- Tl2Zn(H2P2O7)2·2H2O (P-1), Zn on Tl's site, in the growth that favours it most: ML-r2SCAN with HSE06 band edges (remark: further charges may be stable) formation energy with Fermi level in mid gap 1.9 eV
- MnGa2SnAs4 (I-42m), (102) slab: ML-RPBE adsorption energy of H by RPBE -0.1 eV
- Li4As2O7 (P-1): ML-hybrid DFT (HSE06) estimated band gap 6.0 eV
- Sr3Sb4 (Cmcm): ML-DFT (r2SCAN) bulk modulus 35 GPa
- AsSbSe glass (atomic ratio As:Sb:Se = 9:10:81): ML-r2SCAN with HSE06's shift (remark: a learned potential made the glass; this method failed a lab check) estimated Tauc gap 1.3 eV
- LuB3O6 (P21/c), (102) slab: ML-DFT (r2SCAN) ionization energy 6.8 eV
- non-crystalline Si-S-Pb (38 at.% S and 19 at.% Pb, balance Si): ML-DFT (r2SCAN) (remark: a learned potential made the glass) static dielectric constant 14
- CdBe2Se3 (Fdd2), substitutional lithium on the cadmium site: ML-r2SCAN with HSE06 band edges (remark: further charges may be stable) transition level above valence band (0/-1) 0.3 eV